Surrogate-model predictions

estimated r2SCAN+rVV10 gives a film of tetragonal CoPt (001) on trigonal La2O2S (01-11) (remark: this method failed a lab check: work of separation) a work per unit area to separate the interface into two free surfaces of 1.73 J m-2.
estimated r2SCAN+rVV10 predicts that a film of cubic perovskite RbCaF3 (100) on cubic NbRuSb (100) has a work per unit area to separate the interface into two free surfaces of 0.85 J m-2.